formula & space group & method & maximum polar-mode LO frequency ω$_{LO}$ [cm⁻¹] \\
\hline
Er$_4$Ag$_4$SeS$_7$ & No. 166 & ML-DFT-r2SCAN & 312 \\
sodium scandium telluride NaScTe$_2$ & No. 166 & ML-DFT-r2SCAN & 256 \\
Ra2Sr3Ni3S8 & Cmmm & ML-r²SCAN and r²SCAN+rVV10 & 358 \\
TiSn3O8 & Immm & ML-DFT-r2SCAN & 766 \\
MgNb2Sn4GeTe8 & P1 & ML-r²SCAN+rVV10 and r²SCAN & 273 \\
magnesium manganese oxide Mg$_2$Mn$_3$O$_8$ & No. 113 & ML-r²SCAN+U and HSE06 & 774 \\
potassium zinc hydride K$_3$ZnH$_5$ & No. 140 & ML-DFT-r2SCAN & 1550 \\
Sr$_2$CaC$_6$O$_6$N$_6$ & No. 148 & ML-DFT-r2SCAN & 1620 \\
BaSrCaWO$_6$ & No. 2 & ML-DFT-r2SCAN & 757 \\
Rb$_2$Ce$_2$TeS$_3$ & No. 62 & ML-r²SCAN+rVV10 and r²SCAN & 281 \\
α-NaVO(PO$_4$) & - & ML-r²SCAN+U and HSE06 & 1180 \\
AuAlTe2 & I-42m & ML-r²SCAN and r²SCAN+rVV10 & 347 \\